{"formula": "tetragonal neodymium nickel antimonide (Nd5Ni2Sb)", "sg": "I4/mcm", "xc": "ML-DFT (r2SCAN)", "interband ε_2 at 0.75 eV": 51.2}
{"formula": "cubic lanthanum gold zinc silicide (LaAuZnSi)", "sg": "F-43m", "xc": "ML-DFT (r2SCAN)", "interband ε_2 at 0.75 eV": 55}
{"formula": "tetragonal Mg2ZnAl9 intermetallic", "sg": "P4/mmm", "xc": "ML-DFT (r2SCAN)", "interband ε_2 at 0.75 eV": 75}
{"formula": "orthorhombic uranium disilicide (USi2)", "sg": "Cmcm", "xc": "ML-DFT (r2SCAN)", "interband ε_2 at 0.75 eV": 45.5}
{"formula": "Sr3Ir4Sn4", "sg": "I-43m", "xc": "ML-DFT (r2SCAN)", "interband ε_2 at 0.75 eV": 30.4}
{"formula": "tetragonal Sc4AlIr5 intermetallic", "sg": "P4/mmm", "xc": "ML-DFT (r2SCAN)", "interband ε_2 at 0.75 eV": 75}
{"formula": "ThBi", "sg": "P63/mmc", "xc": "ML-r2SCAN+rVV10", "interband ε_2 at 0.75 eV": 25.2}
{"formula": "rhombohedral yttrium gold germanide (YAu6Ge)", "sg": "R-3m", "xc": "ML-DFT (r2SCAN)", "interband ε_2 at 0.75 eV": 60}
{"formula": "tetragonal ordered GaSb0.5As0.5", "sg": "P-4m2", "xc": "ML-r2SCAN+rVV10", "interband ε_2 at 0.75 eV": 1.86}
{"formula": "monoclinic V4In4CuPd6Pt4", "sg": "C2/m", "xc": "ML-DFT (r2SCAN)", "interband ε_2 at 0.75 eV": 53}
{"formula": "tetragonal Nb4Ni5Al intermetallic", "sg": "P4/mmm", "xc": "ML-DFT (r2SCAN)", "interband ε_2 at 0.75 eV": 54}
{"formula": "V10Zn3Cu2Ni15", "sg": "P-3m1", "xc": "ML-DFT (r2SCAN)", "interband ε_2 at 0.75 eV": 62}
{"formula": "Mn9Ga2Ge", "sg": "P4/mmm", "xc": "ML-DFT (r2SCAN)", "interband ε_2 at 0.75 eV": 37.7}
{"formula": "monoclinic La2Pt7Zn3 intermetallic", "sg": "P2/m", "xc": "ML-DFT (r2SCAN)", "interband ε_2 at 0.75 eV": 49.6}
{"formula": "hexagonal yttrium nickel bismuth germanide (Y3NiBi3Ge2)", "sg": "P-62m", "xc": "ML-DFT (r2SCAN)", "interband ε_2 at 0.75 eV": 34.9}
{"formula": "rhombohedral Ca8GaNi6Pd3Rh3", "sg": "R-3m", "xc": "ML-DFT (r2SCAN)", "interband ε_2 at 0.75 eV": 48.8}
{"formula": "orthorhombic Ca2IrPtZr4 intermetallic", "sg": "Amm2", "xc": "ML-DFT (r2SCAN)", "interband ε_2 at 0.75 eV": 40.3}
{"formula": "ZrPdZn4Ge2", "sg": "R-3m", "xc": "ML-DFT (r2SCAN)", "interband ε_2 at 0.75 eV": 30.9}
{"formula": "monoclinic Mg3Zr5Sn2Mo20 intermetallic", "sg": "Pm", "xc": "ML-DFT (r2SCAN)", "interband ε_2 at 0.75 eV": 64}
{"formula": "tetragonal Sr2Ni4GeAs3", "sg": "P-4m2", "xc": "ML-DFT (r2SCAN)", "interband ε_2 at 0.75 eV": 34.2}
{"formula": "tetragonal Be2NbHCS", "sg": "I4/mmm", "xc": "ML-DFT (r2SCAN)", "interband ε_2 at 0.75 eV": 14.8}
{"formula": "tetragonal scandium copper tin antimonide (Sc12Cu5Sn8Sb4)", "sg": "P4_2/mmc", "xc": "ML-DFT (r2SCAN)", "interband ε_2 at 0.75 eV": 29.2}
{"formula": "orthorhombic Al3SiAs", "sg": "Pmmn", "xc": "ML-DFT (r2SCAN)", "interband ε_2 at 0.75 eV": 13.9}
{"formula": "orthorhombic Ag3SbTe4", "sg": "Cmmm", "xc": "ML-r2SCAN+rVV10", "interband ε_2 at 0.75 eV": 39.3}
{"formula": "orthorhombic rhodium cobalt silicide (Rh3Co3Si2)", "sg": "Pmmm", "xc": "ML-DFT (r2SCAN)", "interband ε_2 at 0.75 eV": 39.4}
{"formula": "orthorhombic palladium zirconium germanide (Pd2ZrGe)", "sg": "Cmcm", "xc": "ML-DFT (r2SCAN)", "interband ε_2 at 0.75 eV": 21.6}
{"formula": "tetragonal YIrCuMn2 intermetallic", "sg": "I-4m2", "xc": "ML-DFT (r2SCAN)", "interband ε_2 at 0.75 eV": 44.2}
{"formula": "monoclinic SrRhPdBi2 intermetallic", "sg": "P2_1/m", "xc": "ML-r2SCAN+rVV10", "interband ε_2 at 0.75 eV": 44.5}
{"formula": "rhombohedral manganese cobalt germanide (Mn3Co3Ge2)", "sg": "R3m", "xc": "ML-DFT (r2SCAN)", "interband ε_2 at 0.75 eV": 25.9}
{"formula": "monoclinic Ba3Ta2Bi4 intermetallic", "sg": "C2/m", "xc": "ML-DFT (r2SCAN)", "interband ε_2 at 0.75 eV": 10.1}
{"formula": "Sr3VBi4Pt10", "sg": "I4/mmm", "xc": "ML-DFT (r2SCAN)", "interband ε_2 at 0.75 eV": 49.5}
{"formula": "monoclinic chromium strontium carbide (Cr2SrC2)", "sg": "C2/c", "xc": "ML-DFT (r2SCAN)", "interband ε_2 at 0.75 eV": 27.1}